# Surrogate-model predictions for real and hypothetical materials (not simulated directly)

| Compound | Symmetry | Method | C11 [GPa] |
|---|---|---|---|
| Mg2PdO4 | Imma, orthorhombic | ML-r2SCAN meta-GGA | 245 |
| Zn2PdO4 | Cmmm, orthorhombic | ML-r2SCAN meta-GGA | 215 |
| La2Te4O11 | C2/c, monoclinic | ML-r2SCAN meta-GGA | 105 |
| Mn2AuGaN | Imm2, orthorhombic | ML-r2SCAN meta-GGA | 210 |
| Np6SiGe2Te6As3 | P-4m2, tetragonal | ML-r2SCAN+rVV10 | 113 |
| Zn8Co4Ru3Rh3Au4 | P-4m2, tetragonal | ML-r2SCAN meta-GGA | 268 |
| BaMgIn | P63/mmc, hexagonal | ML-r2SCAN meta-GGA | 57 |
| chlorosodalite (Na4Al3Si3O12Cl) | - | ML-r2SCAN meta-GGA | 95 |
| Si3TiTe4 | P-43m, cubic | ML-r2SCAN+rVV10 | 80 |
| Ru2BeIn | P4/mmm, tetragonal | ML-r2SCAN meta-GGA | 289 |
| BaGa2Te4 | Cccm | ML-r2SCAN+rVV10 | 59 |
| Sc2TiCu3 | P4/mmm, tetragonal | ML-r2SCAN meta-GGA | 147 |
| BaCa6 | C2/m | ML-r2SCAN meta-GGA | 25 |
| LaZr4In | Cmmm, orthorhombic | ML-r2SCAN meta-GGA | 102 |
| CaInAl | Pbcm, orthorhombic | ML-r2SCAN meta-GGA | 86 |
| La2SnIr2Rh2Au7 | F-43m | ML-r2SCAN meta-GGA | 188 |